ML-r2SCAN+rVV10 predicts that amorphous Al80Ti12Ni8 oxide (remark: a learned potential made the glass) has a ΔEf of -3.15 eV atom⁻¹.
ML-r2SCAN with HSE06's shift predicts that a-Sr₁₉.₃Mg₉.₄Zr₈.₆Si₅.₆O₅₇.₁ (remark: a learned potential made the glass; this method failed a lab check) has an estimated E_Tauc of 5.19 eV.